Task: estimate the ML-r2SCAN+rVV10 result for Cs₃TaP₈ (I4/mcm).
Answer: mean lattice thermal conductivity with one isotope of each element at 300 K by the Boltzmann equation in r2SCAN 0.47 W/(m K)

Q: What does ML-r2SCAN give for a (1 1 0)-oriented surface of AgAlSe₂ (I4̄2d)?
A: The ionization potential is 6.08 eV.

Task: estimate the ML model of a dielectric-dependent hybrid + SOC result for β-Ga2O3/β-Al1.5Ga0.5O3 on β-Al1.5In0.25Ga0.25O3(010) (remark: this method failed a lab check).
Answer: hole barrier from the first layer into the second 0.15 eV

Q: What does ML-r2SCAN give for a (1 0 1̄)-oriented surface of Y₆PdO₅ (C2/m)?
A: The surface energy is 0.99 J/m2.

Task: estimate the ML-r2SCAN result for non-crystalline boron silicon aluminum oxynitride (B₀.₅₂Si₀.₂₉Al₀.₁₉O₀.₆₅₈N₀.₆₅₈) (remark: a learned potential made the glass).
Answer: static dielectric constant 5.79

Q: What does ML-r2SCAN give for ZnScGaO4 (P4122)?
A: The shear modulus is 78 GPa.

Q: What does ML-r2SCAN+U give for Lu₂V₂O₇ (P1) (temperature: 300 K)?
A: The isotopically pure lattice thermal conductivity is 4.1 W/(m K).

Q: What does ML-r2SCAN give for Ba2LaTl2Hg2Pd (Cmcm)?
A: The bulk modulus is 37.7 GPa.

Q: What does ML-r2SCAN give for a dilute Ru dopant in fcc Ag?
A: The heat of solution from its element is 2.03 eV.

Q: What does ML-HSE06 + SOC give for AlP0.6875Sb0.3125/Al0.75Ga0.25As on GaAs(001) (remark: this method failed a lab check)?
A: The electron barrier from the first layer into the second is 0.31 eV.

Task: estimate the ML-r2SCAN+rVV10 result for the Sr-terminated SrZrO₃ (010) (orthorhombic perovskite structure)–Cu (111) interface (remark: this method failed a lab check).
Answer: work of separation 0.93 J/m²

Task: estimate the ML-r2SCAN+U result for Ba4AlCrTi9O25 (P21).
Answer: bulk modulus 117 GPa